Task: estimate the ML-HSE06+SOC result for In0.5625Ga0.4375As0.0625Sb0.9375/In0.25Al0.25Ga0.5As0.5Sb0.5 on In0.25Al0.75Sb(001) (remark: this method failed a lab check).
Answer: electron barrier from the first layer into the second -0.04 eV

Task: estimate the ML-HSE06+SOC result for the InAlSb (31.25% In)/GaSb interface, coherently strained to (001)-oriented InAs (remark: this method failed a lab check).
Answer: electron barrier from the first layer into the second -0.39 eV